Machine-learning estimates, not calculations

## monoclinic ZrO2, F_O substitution paired with Zn in place of one Zr atom
ML-predicted HSE06 results
association energy for F_O(+1) + Zn_Zr(0) → F_O–Zn_Zr(+1): 0.45 eV

## 4H-SiC, nearest-neighbour pair of the Si_C substitutional defect and K occupying one C site
surrogate HSE06 results
remark: shallow levels aren't counted
transition level for +2/+1 relative to the VBM: 0.93 eV

## TiO2, diffusing F interstitials [-1], rutile
surrogate r2SCAN results
energy barrier for diffusion (excluding formation): 0.61 eV

## diamond-cubic Ge [Fd-3m], Co interstitial and Cu at an interstitial site side by side
ML-estimated HSE06 results
binding energy of the 0 complex: 0.07 eV